Learned estimates of DFT results

Calculations on Cl on the S site in Nb<sub>2</sub>Ni<sub>3</sub>S<sub>8</sub> (Pbam, orthorhombic) with ML-DFT-HSE06 (remark: further charges may be stable) yield a (0/+) defect level above the top of the valence band of 0.7 eV.